Rough figures, taken from calculations and perturbed at random

Q: What does approximate HSE06 give for a complex of C in place of one O atom and a C atom occupying an O site in α-Al2O3 (remark: C_O–C_O(+6) may not be converged; a level of C_O–C_O may be missing)?
A: The binding energy of the complex formed via C_O(+3) + C_O(+3) → C_O–C_O(+6) is 0.3 eV.

Task: estimate the approximate HSE06 result for Ti at a site normally held by Hf immediately neighbouring substitutional Al on the Hf site in o-HfO2 in Pca21 (remark: the host may rearrange around Al_Hf–Ti_Hf(+1)).
Answer: energy of the +1/0 transition below the conduction band bottom 5.5 eV

Task: estimate the approximate HSE06 result for Ge on Ga's site next to a vacancy of O in beta-Ga2O3 in C2/m (remark: at or just beyond a band edge in HSE06).
Answer: thermodynamic charge transition level (+1/-1) from the valence band 3.86 eV

Q: What does approximate HSE06 give for the first-neighbour pair formed by substitutional Te on the As site and the H interstitial in CuAu-I ordered InGaAs2 (an ordered alloy) (remark: the host may rearrange around Te_As–H_i(0))?
A: The binding energy (positive if they attract) (Fermi level at the conduction band's bottom) is 0.29 eV.

Q: What does approximate HSE06 give for F on O's site next to Mg on Si's site in alpha-quartz SiO2 in P3221 (remark: F_O–Mg_Si(-3) may not be converged; at or just beyond a band edge in HSE06)?
A: The -1/-3 thermodynamic level (from VBM) is 7.78 eV.

Q: What does approximate HSE06 give for Mn(i), q = +2 in ZnTe (zinc-blende, unpaired electrons: 5)?
A: The migration barrier (in all three dimensions) is 0.7 eV.

Q: What does approximate HSE06 give for Sb on Si's site next to Se on Si's site in silicon?
A: The (+2/+1) level measured from the valence band maximum is 0.16 eV.

Q: What does approximate HSE06 give for the Ti-on-Zr substitution paired with the Y_Zr substitutional defect at nearest-neighbour distance in monoclinic ZrO2 (remark: the host may rearrange around Ti_Zr–Y_Zr(+1))?
A: The transition level above valence band (+1/0) is 0.39 eV.

Task: estimate the approximate HSE06 result for the nearest-neighbour configuration of Al substituting for Ti and La substituting for Sr in tetragonal SrTiO3 (remark: sensitive to the host's soft mode; the perfect host can distort, which the reference lacks).
Answer: binding energy of the neutral pair 2.94 eV

Q: What does approximate HSE06 give for Al on La's site next to Y on La's site in hexagonal La2O3?
A: The binding energy (positive if they attract) (Al_La(-1) + Y_La(0) → Al_La–Y_La(-1)) is -0.11 eV.

Task: estimate the approximate HSE06 hybrid DFT result for a vanadium atom occupying a silicon lattice site next to a chlorine atom occupying a carbon lattice site in 4H-carborundum in P6₃mc, No. 186.
Answer: E_b (Cl_C¹⁺ + vanadium_Si¹⁻ ⇌ (Cl_C-vanadium_Si)⁰, positive if bound) 0.89 eV

Q: What does approximate HSE06 give for the 1NN complex of a single Mg atom replacing B with a single H interstitial in h-BN in P63/mmc?
A: The binding energy (positive if they attract) (Mg_B(-1) + H_i(+1) → Mg_B–H_i(0)) is 3.13 eV.

Task: estimate the approximate r2SCAN result for the interstitial Zr atom, q = +2 in LaAlO3 (rhombohedral, unpaired electrons: 2) (remark: In HSE06 the form with 0 unpaired electrons is 0.20 eV lower, and its own barrier is 2.22 eV).
Answer: energy barrier for diffusion (excluding formation) (in all three dimensions) 1.59 eV

Q: What does approximate HSE06 give for a H atom at an interstitial site beside a H atom at an interstitial site in cubic Sc2O3?
A: The charge-neutral pair binding energy is 3.72 eV.

Q: What does approximate HSE06 give for Sc on the Ga site next to a H atom at an interstitial site in wurtzite GaN?
A: The CBM-referenced depth of ε(+1/-1) is 0.15 eV.

Task: estimate the approximate HSE06 result for Ge occupying one C site immediately neighbouring Ge at a site normally held by C in diamond (C).
Answer: binding energy (positive if they attract) (Ge_C(0) + Ge_C(0) + h⁺ → Ge_C–Ge_C(+1)) -2.54 eV

Q: What does approximate HSE06 give for Ga on Si's site next to Ga on Si's site in zinc-blende SiGe in F-43m (an ordered alloy)?
A: The E_C − ε(0/-1) is 1.05 eV.

Task: estimate the approximate HSE06 result for As on Ga's site next to Ga on As's site in zinc-blende GaAs.
Answer: 0/-2 ionization level above the VBM 1.22 eV

Task: estimate the approximate HSE06 result for Ca on Y's site next to Hf on Y's site in cubic Y2O3 in Ia-3.
Answer: pair binding energy (Ca_Y(0) + Hf_Y(+1) → Ca_Y–Hf_Y(+1)) 0.49 eV

Q: What does approximate HSE06 give for phosphorus replacing a tellurium atom next to a cadmium vacancy in zinc-blende CdTe (remark: the host may rearrange around P_Te–v_Cd(-1); P_Te–v_Cd can rearrange into a lower defect)?
A: The binding energy (positive if they attract) (P_Te(-1) + v_Cd(0) → P_Te–v_Cd(-1)) is 0.37 eV.

Task: estimate the approximate HSE06 result for the Al_Mg-V_O complex in rock-salt MgO.
Answer: (+2/+1) level measured from the valence band maximum 3.16 eV

Task: estimate the approximate HSE06 result for one F atom in place of a host O atom in the first coordination shell of Ta occupying one Hf site in Hf0.5Zr0.5O2 in hafnia's polar orthorhombic form, with Hf and Zr in alternate (001) planes (remark: some electrons of Ta_Hf(-3) may be the host's own).
Answer: association energy for F_O(+1) + Ta_Hf(-3) → F_O–Ta_Hf(-2) 0.79 eV

Q: What does approximate r2SCAN give for vacancy-assisted Al on Ir sites (with V_Ir) in Ir (fcc)?
A: The long-range migration barrier (in all three dimensions) is 2.28 eV.

Task: estimate the approximate HSE06 result for the nearest-neighbour configuration of the P-on-Si substitution and F occupying one O site in ZrSiO4 in I41/amd.
Answer: transition level above valence band (+2/0) 3.83 eV